Surrogate-model predictions for materials that may not exist

Formula; System; Functional; Solution enthalpy referenced to the pure solute element [eV]
rhodium (Rh); dilute-limit Ti incorporation; ML-DFT-r2SCAN; -2.68